Neural-network predictions for materials that may not exist (not simulated directly)

According to ML-r2SCAN+rVV10 with HSE06 band edges, the Fm-3m Ag (110)/F-43m AlP (110) interface (remark: this method failed a lab check) has an n-type Schottky barrier height of 0.87 eV.

At the ML-r2SCAN+rVV10 level, amorphous Sn–Ga–Si–O (24.4 at.% Sn, 6.5 at.% Ga, 3.4 at.% Si and 65.6 at.% O) (remark: a learned potential made the glass) shows a Young's modulus (Y) of 121 GPa.

At the ML-r²SCAN level, Ga4SrTe3 (space group P4/mmm, tetragonal) shows an E_f of -0.52 eV atom⁻¹.

According to ML-r2SCAN with HSE06 band edges, ZrGa2 on AlGaAs2(001) (remark: this method failed a lab check) has an n-type Schottky barrier height of 0.79 eV.

According to ML-r2SCAN+rVV10, Pd(111) on MgWO4(−111) (wolframite structure) (remark: this method failed a lab check) has a separation work of 0.90 J m-2.

At the ML-r²SCAN level, Ge8SbSn2 (space group C2/m, monoclinic) shows an estimated energy gap of 0.00 eV.

According to ML-r²SCAN, a dilute Rh impurity in Ti (space group P6_3/mmc, hexagonal) has an E_sol relative to the pure solute element of -0.89 eV.

According to ML-r²SCAN, the (001) surface of Y4RhIn3 (space group P4/mmm) has a work function φ of 3.68 eV.

At the ML-r²SCAN level, Mn2RhTi (space group F-43m, cubic) shows a room-temperature resistivity of 51 micro-ohm cm.

According to ML-HSE06 with spin–orbit coupling, In0.125Ga0.875P/In0.25Al0.75P on InP(001) (remark: this method failed a lab check) has a valence band offset E_v(In0.125Ga0.875P) − E_v(In0.25Al0.75P) of 0.46 eV.

At the ML-r2SCAN+rVV10 with HSE06 band edges level, Fm-3m K2Te(110) on R-3m MgAl2Se4(0001) shows a valence band offset E_v(K2Te) − E_v(MgAl2Se4) of 0.68 eV.

At the ML-r²SCAN level, N2SnSr2 (space group P4_2/mbc, tetragonal) shows an estimated energy gap of 0.00 eV.